Source of all values: a machine-learned model estimating the named method's output, not calculations or measurements. Some random noise has been added.

System: monolayer WS2 containing the Sb-on-W substitution and Cu occupying one W site as nearest neighbours; functional: estimated HSE06; association energy (energy released on pairing, with all species neutral): 1.20 eV.
Within estimated r2SCAN, the bulk-to-interface segregation energy for P at a site normally held by Si at the interface of Re (hcp) on Si(111) (remark: an idealized interface) comes to about -1.2 eV.
For the N interstitial at the NiSi/Ge(110) interface (remark: an idealized interface), we find the estimated r2SCAN segregation energy (dopant energy at the best interface site minus that inside the semiconductor) to be about -1.6 eV.
For the pair dissociation energy (energy needed to split the neutral pair into isolated neutral defects) for a defect pair in SiGe, ordered as zinc blende (the real alloy is random) with interstitial Sc next to Zn substituting for Si, the estimated HSE06 value is about 2.5 eV.
Property: film-substrate work of separation (including relaxation, with the impurity remaining on the surface where it is more stable); system: Pt(111) in contact with B-ended TiB2(0001) (aluminium diboride structure) across an interface containing P at 9.0 atoms per nm² (remark: this method has passed no lab check, and failed one on pairs that react); estimated r2SCAN+rVV10 value: 2.4 J/m2.
The entry for the 1NN complex of interstitial W with the H-on-P substitution in zinc-blende InP records the estimated HSE06 pair binding energy (energy of the isolated neutral defects minus that of the neutral pair) as 2.09 eV.
Using estimated r2SCAN, we find that the dopant segregation energy (best interface site relative to the semiconductor interior, negative if the interface is preferred) for the Ru interstitial at the buried interface of Zr5Ge3-covered Si(001) (remark: an idealized interface) is -2.4 eV.
For reference, the estimated r2SCAN dopant segregation energy (positive if the dopant prefers the semiconductor interior to every interface site) for Sb on the Ge sublattice sitting between the amorphous Tm0.9Zn0.1O1.45 film and the Ge(001) surface (remark: an idealized interface; a learned potential made the glass) is about -1.2 eV.
For Ni substituting for Mg adjacent to the N_i defect in rock-salt MgO (remark: all defects neutral), the estimated HSE06 binding energy is 4.8 eV.
In this work, the binding energy (drop in energy from two distant neutral defects to one neutral pair) for substitutional Sb on the Zr site immediately neighbouring the V_O defect in Hf0.5Zr0.5O2 in hafnia's polar orthorhombic form, with Hf and Zr in alternate (001) planes at the estimated HSE06 level is 1.5 eV.
In estimated r2SCAN, the segregation energy (negative when the best interface site is more stable than a site inside the semiconductor) associated with WNi4 on Si(110) with the B interstitial at the interface (remark: an idealized interface) is -3.35 eV.
At the estimated HSE06 level, the pair stabilization energy (energy saved by combining two neutral defects into a neutral complex) for the Na-on-Ge substitution and a single Sn atom replacing Si in adjacent positions in the SiGe, ordered as zinc blende (the real alloy is random) lattice is about 1.4 eV.
In estimated r2SCAN, the relaxed separation work associated with a film of Ba(110) on Ta2Si(112) (CuAl2 structure) with B impurities at 8.4e14 cm⁻² at the interface (remark: not checked against measurements) is about 2.0 J/m2.
The neutral-pair binding energy obtained with estimated HSE06 for the Li interstitial in the first coordination shell of the Bi-on-O substitution in litharge-type SnO is 0.8 eV.
If you need the work of separation for Ni2Si(100) (Co2Si structure) covered first with 8.5 atoms/nm² of H and then with K(110) (remark: this method has passed no lab check, and failed one on pairs that react), estimated r2SCAN+rVV10 gives about 1.21 J/m².
Estimated r2SCAN | an interstitial Hf atom at the interface that SiGe(001) forms with RhO2 (remark: an idealized interface) | interface segregation energy (lowest-energy interface site minus semiconductor bulk site) | -3.4 eV
